Values estimated by a neural network for known or invented materials (not simulated directly):

crystal  symmetry  functional  interband contribution to ε2 at 0.75 eV
Zr2FeI3  Immm  ML-r²SCAN  3.36
ZnGe3  I4/mmm  ML-r²SCAN  32.0
PdRh2Si  Fm-3m  ML-r²SCAN  42.6
RhHfSi2  Pnma  ML-r²SCAN  27.6
Pd5Ag6InTl3  P63/mmc  ML-r²SCAN  53
Ga35Zn24Sc5La16  P-3m1  ML-r²SCAN  47.9
Fe2La3Ge3  Cmcm  ML-r²SCAN  28.6
BiCo9Ca2  R-3m  ML-r²SCAN  56
CuPtRhPd  Pmmm  ML-r²SCAN  92
SrIr3  P4/mmm  ML-r²SCAN  48.8
Ga3Pt4Sr2Sb  P-4m2  ML-r²SCAN  53
LaNi2P2Pd3Au  P4/mmm  ML-r²SCAN  38.6
Ba2YAg2  Immm  ML-r²SCAN  38.2
Al4Ni2Co  R-3m  ML-r²SCAN  35.3
InTi6La6Si3  I41/amd  ML-r²SCAN  42.1
InPt2Cu  Cmcm  ML-r²SCAN  31.0